Formula & Functional & Remark & Electron barrier [eV] \\
\hline
TaNi2/Si (110) Schottky junction, with Ca segregated at the interface & ML-r2SCAN with HSE06 band edges & this method failed a lab check & 0.40 \\
BaSi/O-terminated diamond (001) Schottky junction & ML-r2SCAN with HSE06 band edges & this method failed a lab check & 3.28 \\
Au2Pb/InAlAs2 (110) Schottky junction & ML-r2SCAN with HSE06 band edges & this method failed a lab check & 0.75 \\
Yb3Ge5/AlN (000-1) Schottky junction & ML-r2SCAN with HSE06 band edges & this method failed a lab check & 3.21 \\